{"formula": "melt-quenched amorphous titanium-gallium-tellurium (23 at.% Ti, 14 at.% Ga and 63 at.% Te)", "xc": "ML-r²SCAN with HSE06's shift", "remark": "a learned potential made the glass; this method failed a lab check", "predicted E_Tauc [eV]": 1.06}